# Output of a DFT surrogate for materials that may not exist (not first-principles results)

formula; space group; case; functional; surface energy [J m⁻²]
(001) Ca3Pd3Sn surface; Cmcm, no. 63; -; ML-DFT-r2SCAN; 0.88
(101) Zr24P8Cl surface; P2, no. 3; -; ML-r²SCAN+rVV10; 2.02
(131) RbLiPbO3 surface; Cmcm, no. 63; -; ML-r²SCAN+rVV10; 0.73
(111) BaPbAl4B4O14 surface; Amm2, no. 38; -; ML-DFT-r2SCAN; 1.07
(201) Ba8Pu3Ga3Ni8Pd2 surface; P-4, no. 81; -; ML-r²SCAN+rVV10; 0.69
(110) Ga3CuI8F48 surface; P-1, no. 2; -; ML-r²SCAN+D4; 0.16
(0001) Mg4HgZn4S9 surface; P-3, no. 147; -; ML-DFT-r2SCAN; 0.41
(10-10) Sr2Zn2Sb2O surface; P6_3/mmc, no. 194; -; ML-DFT-r2SCAN; 0.64
(110) RaBr2F8 surface; I-4, no. 82; -; ML-DFT-r2SCAN; 0.17
(13-1) Al5P3Te3 surface; Cm, no. 8; -; ML-DFT-r2SCAN; 0.62
(110) Sc3GaN4 surface; Pmn2_1, no. 31; -; ML-DFT-r2SCAN; 1.48
CsAl14Cu7Ag8Te30; I-4; (120) surface; ML-DFT-r2SCAN; 0.33